# Neural-network predictions for materials that may not exist (not calculations)

(201) BiSbF8 surface in Pnma | ML-r2SCAN+rVV10 | specific surface energy: 0.26 J m⁻²
(110) KFeSiO4 surface in Pna2_1 | ML-r2SCAN meta-GGA | specific surface energy: 0.76 J m⁻²